ordered BaS0.5Se0.5 [#59]
functional: ML-r2SCAN with spin–orbit coupling
r2SCAN gap with SOC: 2.3 eV

KP [P212121]
functional: ML-r2SCAN with spin–orbit coupling
r2SCAN gap with SOC: 1.3 eV

La2AsAgSe5 [#36]
functional: ML-r2SCAN with spin–orbit coupling
r2SCAN gap with SOC: 0.5 eV

HgCuF5 [#71]
functional: ML-r2SCAN with spin–orbit coupling
r2SCAN gap with SOC: 0.8 eV